Estimates, from a fitted model

ML-estimated electrical resistivity [μΩ cm]
LaMn2Al8 | 93
EuNi1.9Fe0.1P4 | 395
YSc3 | 79
Ba15Ge4 | 294
Sr5FeSn3 | 190
V0.5Ru0.5C0.88 | 66